Every entry in this file is a machine-learned estimate of what the listed functional would return, not a calculated or measured result. Some random noise has been added.

Applied to the nearest-neighbour configuration of an extra Cu atom between lattice sites and Na substituting for Ge in Ge, surrogate HSE06 gives the neutral-pair binding energy (positive when the pair is more stable than its separate neutral parts) as about 2.05 eV.
With exchange and correlation described by surrogate HSE06, the complex binding energy (sum of the two neutral formation energies minus that of the neutral pair) for Cr substituting for B in the first coordination shell of a vacancy left by a missing B atom in BN (P63/mmc) is 3.4 eV.
[surrogate HSE06] The pair binding energy for SiGe, ordered as zinc blende (the real alloy is random) with an extra Cr atom between lattice sites sitting right next to the Hf_i defect (remark: all defects neutral) is about 0.9 eV.
The work of separation after relaxation obtained with surrogate r2SCAN+rVV10 for Mg(0001) in contact with W-ended WC(0001) (tungsten carbide structure) across an interface containing S impurities at 4.6e14 cm⁻² (remark: this method has passed no lab check, and failed one on pairs that react) is 1.4 J/m².
Going by surrogate HSE06, the pairing energy (isolated neutral defects minus neutral pair, positive if bound) for the first-neighbour pair formed by Si occupying one S site and interstitial Al in zinc-blende ZnS should be about 5.2 eV.
We report the surrogate HSE06 trapping energy (energy released when the neutral cluster binds one more neutral interstitial) for the vacancy-dopant cluster Bi3V in Si (Fd-3m) after capturing a single Au interstitial as 2.2 eV.
Surrogate r2SCAN energy of segregation (dopant at the optimal interface site minus dopant in the semiconductor) for the Bi_Ge substitutional defect sitting between the TaC film and the Ge(110) surface (remark: an idealized interface): -1.3 eV.
The surrogate HSE06 data give the neutral binding energy (referenced to the two isolated neutral defects, positive if pairing is favoured) for the O interstitial directly beside Bi occupying one S site in bulk 2H-WS2 as about 0.1 eV.
Within surrogate r2SCAN+rVV10, the relaxed work of separation (impurity left on the energetically preferred surface) for V(110) in contact with lithium niobate-type LiTaO3(10-10) across an interface containing 1.3e15 atoms/cm² of Mn (remark: this method failed a lab check: a work of adhesion's change between two substrates) comes to 1.9 J/m².
With the surrogate r2SCAN+rVV10 functional, the work of separation for the Pd(111)/MoC(10-10) (tungsten carbide structure) interface after the addition of H at a coverage of 1/2 ML (remark: this method has passed no lab check, and failed one on pairs that react) works out to 2.8 J/m².
Estimated defect-pair binding energy for one Cr atom in an interstitial position adjacent to Cr at a site normally held by Ga in InGaZnO4 (P2/m) (remark: all defects neutral) (surrogate HSE06): about 1.63 eV.
Evaluating the segregation energy (best interface site versus semiconductor bulk, negative values favour pile-up) for an interface between Hf5Ge3 and Si(110) containing the Bi_Si substitutional defect (remark: an idealized interface) with surrogate r2SCAN gives about -1.3 eV.
Estimated trap binding energy (last interstitial only, all species neutral, positive if trapped) for the Zr interstitial held at the vacancy-centred MgV cluster in Si (surrogate HSE06): 3.0 eV.
With surrogate r2SCAN, the bulk-to-interface segregation energy for substitutional C on the Si site at an interface site in the Au (fcc)/Si(111) stack (remark: an idealized interface) is -0.1 eV.
This section concerns Fe on a host lattice site and one Nb atom in an interstitial position side by side in silicon, whose binding energy (cost of moving the two defects far apart, all species neutral) in surrogate HSE06 is 2.44 eV.
The surrogate HSE06 value of the neutral complex binding energy for Cl substituting for O next to the Cl interstitial in In2O3 is 2.31 eV.
For a complex of an extra Fe atom between lattice sites and the B_Ge substitutional defect at nearest-neighbour separation in Ge, surrogate HSE06 gives the pair binding strength (energy by which the neutral pair lies below its separate neutral constituents) as 1.6 eV.
We report the surrogate r2SCAN dopant segregation energy for the O_i defect placed at the Ni2Ga3-on-Si(110) interface (remark: an idealized interface) as about -0.48 eV.
